Surrogate-model predictions

Within ML-estimated r2SCAN, the interstitial Sb atom carrying total charge -1 in YF3 (orthorhombic) is found to have a hopping barrier for long-range diffusion of 0.63 eV.
Within estimated HSE06, the +1 state of F_Te with a neighbouring V_Te in zinc-blende ZnTe is found to have a migration barrier of 1.98 eV.